Surrogate-model predictions for possibly hypothetical materials (not first-principles results)

At the ML-r2SCAN shifted to the HSE06 gap level, NpIrS4 (Cccm) shows an estimated offset of the absorption onset above the band gap of 0.17 eV.

At the ML-r2SCAN shifted to the HSE06 gap level, Ba2MnH5 (I4mm) shows an estimated offset of the absorption onset above the band gap of 0.15 eV.

At the ML-r2SCAN+rVV10 shifted to the HSE06 gap level, RaRe2O8 (P-3m1) shows an estimated offset of the absorption onset above the band gap of 0.07 eV.

According to ML-r2SCAN shifted to the HSE06 gap, SrCa10GeAs2S9 (P21) has an estimated offset of the absorption onset above the band gap of 0.21 eV.

According to ML-r2SCAN shifted to the HSE06 gap, Tl4Cr5O17 (P-1) has an estimated offset of the absorption onset above the band gap of 0.04 eV.

At the ML-r2SCAN+rVV10 shifted to the HSE06 gap level, Ba5SnS6 (P-1) shows an estimated offset of the absorption onset above the band gap of 0.21 eV.

At the ML-r2SCAN+rVV10 shifted to the HSE06 gap level, Rb3Ce3NpS8 (R-3m) shows an estimated offset of the absorption onset above the band gap of 0.05 eV.

At the ML-r2SCAN+U shifted to the HSE06 gap level, Ag4MnMo2Te8O24 (P1) shows an estimated offset of the absorption onset above the band gap of 0.12 eV.

According to ML-r2SCAN shifted to the HSE06 gap with spin–orbit coupling, K2LiBiF6 (R3) has an estimated offset of the absorption onset above the band gap of 0.07 eV.

At the ML-r2SCAN+rVV10 shifted to the HSE06 gap level, LaF2 (Cmc21) shows an estimated offset of the absorption onset above the band gap of 0.28 eV.

At the ML-r2SCAN+U shifted to the HSE06 gap level, Ca2CoWO6 (R3) shows an estimated offset of the absorption onset above the band gap of 0.16 eV.

According to ML-r2SCAN+U shifted to the HSE06 gap, LaPaMo2O8 (I-4) has an estimated offset of the absorption onset above the band gap of 0.15 eV.

At the ML-r2SCAN+rVV10 shifted to the HSE06 gap level, C14F15N3O4W (P-1) shows an estimated offset of the absorption onset above the band gap of 0.05 eV.

At the ML-r2SCAN+rVV10 shifted to the HSE06 gap level, Hf3Ni3As4 (I-43d) shows an estimated offset of the absorption onset above the band gap of 0.19 eV.

According to ML-r2SCAN shifted to the HSE06 gap, K5ZrO6 (C2) has an estimated offset of the absorption onset above the band gap of 0.07 eV.

According to ML-r2SCAN+U shifted to the HSE06 gap, ZnTi4O8 (P21/c) has an estimated offset of the absorption onset above the band gap of 0.09 eV.

At the ML-r2SCAN+rVV10 shifted to the HSE06 gap level, Mg2BeCl6 (P-31m) shows an estimated offset of the absorption onset above the band gap of 0.12 eV.

At the ML-r2SCAN shifted to the HSE06 gap level, Th3NpN6 (R-3) shows an estimated offset of the absorption onset above the band gap of 0.23 eV.

At the ML-r2SCAN+rVV10 shifted to the HSE06 gap level, CsFrInCl6 (C2) shows an estimated offset of the absorption onset above the band gap of 0.03 eV.

At the ML-r2SCAN+U shifted to the HSE06 gap level, YLaW2O8 (I-4) shows an estimated offset of the absorption onset above the band gap of 0.17 eV.

According to ML-r2SCAN+rVV10 shifted to the HSE06 gap, K3CeAc2Se6 (C2/m) has an estimated offset of the absorption onset above the band gap of 0.84 eV.

According to ML-r2SCAN shifted to the HSE06 gap, RaCeO3 (Imma) has an estimated offset of the absorption onset above the band gap of 0.32 eV.

At the ML-r2SCAN+U+rVV10 shifted to the HSE06 gap level, CrHfO2Cl2 (Pmm2) shows an estimated offset of the absorption onset above the band gap of 0.18 eV.

At the ML-r2SCAN shifted to the HSE06 gap level, PbMoF6 (C2/m) shows an estimated offset of the absorption onset above the band gap of 1.44 eV.

At the ML-r2SCAN+U shifted to the HSE06 gap level, Ca6Mn6Zn3NiO19 (R3) shows an estimated offset of the absorption onset above the band gap of 0.21 eV.

At the ML-r2SCAN shifted to the HSE06 gap with spin–orbit coupling level, Ba2MgUO6 (Fm-3m) shows an estimated offset of the absorption onset above the band gap of 0.44 eV.

According to ML-r2SCAN shifted to the HSE06 gap with spin–orbit coupling, NaBiGe2O6 (C2/c) has an estimated offset of the absorption onset above the band gap of 0.18 eV.

At the ML-r2SCAN shifted to the HSE06 gap with spin–orbit coupling level, NaGdSi2O6 (C2/c) shows an estimated offset of the absorption onset above the band gap of 0.14 eV.

At the ML-r2SCAN+rVV10 shifted to the HSE06 gap level, FrAs2 (C2/m) shows an estimated offset of the absorption onset above the band gap of 0.45 eV.

According to ML-r2SCAN shifted to the HSE06 gap, GdY2In3O9 (P312) has an estimated offset of the absorption onset above the band gap of 0.32 eV.

According to ML-r2SCAN shifted to the HSE06 gap with spin–orbit coupling, Na3NdBr6 (R-3) (remark: 4f levels left out) has an estimated offset of the absorption onset above the band gap of 0.06 eV.

At the ML-r2SCAN shifted to the HSE06 gap level, Nb2O5 (F-43m) shows an estimated offset of the absorption onset above the band gap of 0.32 eV.